Output of a DFT surrogate for real and hypothetical materials

1. Bi2Te3(0001) (R-3m) on InF3(10-14) (R-3c): ML-r2SCAN+rVV10 (remark: this method failed a lab check) work of separation 0.35 J/m²
2. ScAl3(100) (Pm-3m) on BP(110) (F-43m): ML-r2SCAN+rVV10 (remark: this method failed a lab check) work of separation 2.14 J/m²
3. CdS(110) (F-43m) on CuAl2(211) (I4/mcm): ML-r2SCAN+rVV10 (remark: this method failed a lab check) work of separation 1.22 J/m²
4. Zr3GeO8(001) (I-42m) on TiO2(100) (P42/mnm): ML-r2SCAN+rVV10 (remark: this method failed a lab check) work of separation 1.76 J/m²
5. P63/mmc MnTe(10-10) on I-42d AgInTe2(110): ML-r2SCAN+rVV10 (remark: this method failed a lab check) work of separation 0.43 J/m²
6. Tb(10-10) (P63/mmc) on CdS(110) (F-43m): ML-r2SCAN+rVV10 (remark: this method failed a lab check) work of separation 2.49 J/m²
7. Ba2ZnAs2(010) (Ibam) on CaCN2(01-12) (R-3m), coincidence cell 2: ML-r2SCAN+rVV10 (remark: this method failed a lab check) work of separation 0.48 J/m²
8. YAg(111) (Pm-3m) on Cu2HgSiSe4(110) (Pmn21): ML-r2SCAN+rVV10 (remark: this method failed a lab check) work of separation 2.56 J/m²
9. Mg2Ge(110) (Fm-3m) on LiCl(100) (Fm-3m): ML-r2SCAN+rVV10 (remark: this method failed a lab check) work of separation 0.31 J/m²
10. Ti3B4(001) (Immm) on LaZn5(0001) (P6/mmm): ML-r2SCAN+rVV10 (remark: this method failed a lab check) work of separation 2.98 J/m²
11. La(100) (Fm-3m) on SrO(100) (Fm-3m): ML-r2SCAN+rVV10 (remark: this method failed a lab check) work of separation 0.80 J/m²
12. Cmce LaOS(110) on F-43m BAs(111)B, fit 2: ML-r2SCAN+rVV10 (remark: this method failed a lab check) work of separation 1.08 J/m²
13. P41212 TeO2(101) on Cmce BaB2Se6(001): ML-r2SCAN+rVV10 (remark: this method failed a lab check) work of separation 0.29 J/m²
14. ThOS(001) (P4/nmm) on ZrO2(110) (Fm-3m): ML-r2SCAN+rVV10 (remark: this method failed a lab check) work of separation 0.78 J/m²
15. PrPt2(110) (Fd-3m) on Ag2F(01-11) (P-3m1): ML-r2SCAN+rVV10 (remark: this method failed a lab check) work of separation 2.34 J/m²
16. InN(10-10) (P63mc) on TaAs2(100) (C2/m), coincidence cell 3: ML-r2SCAN+rVV10 (remark: this method failed a lab check) work of separation 2.09 J/m²
17. Cu(111) (Fm-3m) on Ti3O(0001) (P-31c): ML-r2SCAN+rVV10 (remark: this method failed a lab check) work of separation 4.15 J/m²
18. La2Si2O7(001) (P21/c) on MgSc2S4(100) (Fd-3m): ML-r2SCAN+rVV10 (remark: this method failed a lab check) work of separation 1.39 J/m²
19. NiMnSb(110) (F-43m) on CaO2H2(0001) (P-3m1): ML-r2SCAN+rVV10 (remark: this method failed a lab check) work of separation 0.36 J/m²
20. Fm-3m KCl(100) on Ibam SiTe2(010): ML-r2SCAN+rVV10 (remark: this method failed a lab check) work of separation 0.16 J/m²
21. ZnAl2Se4(001) (I-4) on Si(100) (Fd-3m): ML-r2SCAN+rVV10 (remark: this method failed a lab check) work of separation 1.15 J/m²
22. Pm-3m TmTl(110) on P21/c Ba2TiO4(001), fit 2: ML-r2SCAN+rVV10 (remark: this method failed a lab check) work of separation 1.18 J/m²
23. NbN(100) (Fm-3m) on BaSiO3(001) (P212121): ML-r2SCAN+rVV10 (remark: this method failed a lab check) work of separation 0.80 J/m²
24. Cu(111) (Fm-3m) on BaS(100) (Fm-3m): ML-r2SCAN+rVV10 (remark: this method failed a lab check) work of separation 0.89 J/m²